Approximate values from a learned model for known or invented materials:

Task: estimate the ML-r²SCAN+rVV10 result for the Sb(0001)–SnO2-terminated cubic perovskite-type BaSnO3(001) interface (remark: this method failed a lab check).
Answer: work of separation W_sep 0.6 J/m2

Q: What does ML-r²SCAN+rVV10 give for AgMg(110) on Si-ended La2SiO5(010) (X1 oxyorthosilicate structure) (remark: this method failed a lab check)?
A: The work of separation W_sep is 0.9 J/m2.

Task: estimate the ML-r²SCAN+rVV10 result for Tl(0001) on IrSi(010) (MnP structure) (remark: this method failed a lab check).
Answer: work of separation W_sep 1.7 J/m2

Q: What does ML-r²SCAN+rVV10 give for CuAu(101) on Li2SiO3(100) (lithium metasilicate structure) (remark: this method failed a lab check)?
A: The work of separation W_sep is 0.5 J/m2.

Q: What does ML-r²SCAN+rVV10 give for the Au(001)–ζ-Fe2N-type W2C(111) interface (remark: this method failed a lab check)?
A: The work of separation W_sep is 3.1 J/m2.

Q: What does ML-r²SCAN+rVV10 give for Au(111) on Ta2C(0001) (anti-CdI2 structure) (remark: this method failed a lab check)?
A: The work of separation W_sep is 4.2 J/m2.

Q: What does ML-r²SCAN+rVV10 give for the Pd(001)–orthorhombic perovskite-type LaInO3(001) interface (remark: this method failed a lab check)?
A: The work of separation W_sep is 1.7 J/m2.

Task: estimate the ML-r²SCAN+rVV10 result for the Pd(001)–rock salt-type KCl(001) interface (remark: this method failed a lab check).
Answer: work of separation W_sep 0.6 J/m2